{"formula": "CuErO₆Y₂", "sg": "C2/m", "case": "(201̄) slab", "xc": "ML-r²SCAN", "remark": "4f levels left out", "ionization potential [eV]": 6.22}
{"formula": "P4₁2₁2 TeO₂ (101) covered by P4/nmm ZrSiS (001)", "xc": "ML-r²SCAN+rVV10 with HSE06 band edges", "remark": "this method failed a lab check", "electron barrier [eV]": 1.44}
{"formula": "MgPd₂Sc₆Sn₆", "sg": "Cmmm", "xc": "ML-r²SCAN+rVV10", "shear modulus [GPa]": 40.7}
{"formula": "MgRh5Pt3TlGe8", "sg": "Pm", "xc": "ML-r²SCAN", "estimated band gap [eV]": 0.00}
{"formula": "InIrTi₆", "sg": "Pm3̄", "xc": "ML-r²SCAN", "bulk modulus [GPa]": 137}
{"formula": "Ni", "sg": "Fm-3m", "case": "dilute Ag solute", "xc": "ML-r²SCAN", "heat of solution from its element [eV]": 1.27}
{"formula": "K(110) on Nb2O5(100) (B-type pentoxide structure)", "xc": "ML-r²SCAN+rVV10 with HSE06 band edges", "electron barrier [eV]": 0.17}
{"formula": "O-ended delafossite-structured PtCoO₂ (0001)/Cr (110) interface", "xc": "ML-r²SCAN+rVV10", "remark": "this method failed a lab check", "work of separation [J/m²]": 4.38}